Estimates from a network trained on simulations.

ML-r²SCAN gives the (0 1 -1) surface of triclinic AlCu₁₅Sb₃Pt₁₂Au (No. 2) a vacuum work function of 5.0 eV.
ML-HSE06 gives Cs3Tl2Au4 (Immm) a predicted E_gap of 0.0 eV.
ML-r²SCAN gives Mg2Al3GaO4 (P3m1) a ΔEf of -2.3 eV atom⁻¹.
ML-r²SCAN predicts that Ni2Si on AlGaN2(0001) has an interface energy of 2.0 J/m2.
ML-r²SCAN predicts that monoclinic lanthana (No. 12) has a hole effective mass mh* of 3 m₀.
ML-r²SCAN+rVV10 gives Si₁₁Sb₄₆Se₁₂S₃₁ glass (at.%) (remark: a learned potential made the glass) an E of 21 GPa.
ML-BEEF-vdW, on RPBE's structures gives the (21-30) surface of ZrNbAlC (P63mc) a BEEF-vdW-computed energy of adsorption for HCOO of -3.2 eV.
ML-r²SCAN+rVV10 gives CuAl(001) on BaSnO₃(100) (remark: this method failed a lab check) an ideal work of separation (W_sep) of 2.5 J/m2.
ML-r²SCAN gives orthorhombic Th₆Nb₂Zn₃GaGe₁₂ (No. 69) an incompressibility of 106 GPa.
ML-r²SCAN predicts that Nb₅Si₁₁B₈₄ glass (at.%) (remark: a learned potential made the glass) has an E_form of 0.1 eV atom⁻¹.
ML-r²SCAN+U predicts that tetragonal AgTe₂O₄ (No. 88) has a modulus of rigidity (G) of 17 GPa.
ML-r²SCAN gives the (1 1 2) surface of tetragonal SnTc₄Si₃ (No. 140) a vacuum work function of 4.5 eV.
ML-r²SCAN gives Mg4Pt2InSi (P-6m2) a ΔEf of -0.6 eV atom⁻¹.
ML-HSE06 gives hexagonal Cs₂GeBr₁₀ (No. 189) a predicted E_gap of 2.1 eV.
ML-r²SCAN+rVV10 with HSE06 band edges gives P vacancy in BeInPS (R3m) (remark: further charges may be stable) an E(1-/0) - E_VBM of 1.1 eV.
ML-r²SCAN+rVV10 predicts that B-ended ScB₂(0001) with a Cd(0001) overlayer (remark: this method failed a lab check) has a separation work of 2.2 J/m2.
ML-r²SCAN+rVV10 with HSE06 band edges predicts that the 1L-Bi₂Se₃/Ti(10-10) interface (remark: this method failed a lab check) has an n-type Schottky barrier of -0.5 eV.
ML-HSE06 predicts that Mg_Al in rhombohedral aluminum perrhenate (No. 160) (remark: further charges may be stable) has an E(1-/0) - E_VBM of 1.0 eV.
ML-r²SCAN with HSE06's shift gives CaO–Nb₂O₅–Ga₂O₃ glass (78.8 mol% CaO, 13.3 mol% Nb₂O₅, 7.9 mol% Ga₂O₃) (remark: a learned potential made the glass; this method failed a lab check) a predicted optical band gap (Tauc) of 4.7 eV.
ML-r²SCAN gives the (1 0 3) surface of orthorhombic SmPtGe₂ (No. 71) a vacuum work function of 3.9 eV.
ML-r²SCAN on a learned potential's paths gives Cu migration by the vacancy mechanism in Co2CuGe (I4/mmm) (path: the easiest) an Em of 1.0 eV.
ML-r²SCAN+rVV10 gives the 1L-SnO/Hf(0001) interface an unrelaxed work of adhesion of 1.6 J/m2.
ML-PBEsol predicts that tetragonal NiPd₂Au (No. 123) has a predicted E_gap of 0.0 eV.
ML-r²SCAN+rVV10 predicts that amorphous Cu82H18 at 2.630 g/cm³ (remark: a learned potential made the glass) has an E_form of 0.3 eV atom⁻¹.
ML-r²SCAN+rVV10 gives Ta₂O₅–B₂O₃ glass (88 mol% Ta₂O₅, 12 mol% B₂O₃) (remark: a learned potential made the glass) an E_form of -3.0 eV atom⁻¹.
ML-r²SCAN gives MgCu2 on 3C-SiC(001) an interface energy of 1.8 J/m2.
ML-HSE06 + SOC predicts that the Ge₀.₁₂₅Si₀.₈₇₅–Ge₀.₁₅₆₂₅Si₀.₈₄₃₇₅ heterointerface (substrate: Ge(110)) (remark: this method failed a lab check) has a valence band lineup (Si₀.₈₇₅Ge₀.₁₂₅ measured from Si₀.₈₄₃₇₅Ge₀.₁₅₆₂₅) of 0.0 eV.
an ML model of the study of a defect (r²SCAN, against HSE06's band edges) gives interstitial H in Cu2BeSnSe4 (I-4) (remark: further charges may be stable) an E_form (mid-gap Fermi level, growth conditions favoring the defect) of 1.7 eV.
ML-r²SCAN+rVV10 predicts that SrTiO₃(100) on MgGeP₂(100) (remark: this method failed a lab check) has an ideal work of separation (W_sep) of 1.2 J/m2.
ML-r²SCAN+rVV10 gives β-gallia-type Ga₂O₃(100) with a Ca(111) overlayer (remark: this method failed a lab check) a separation work of 1.6 J/m2.
ML-HSE06 predicts that AgAuMoAlO4 (P2/m) has a predicted E_gap of 0.5 eV.
ML-RPBE predicts that the (01-12) surface of AgVO2 (R-3m) has a DFT-RPBE adsorption energy E_ads of O of 1.0 eV.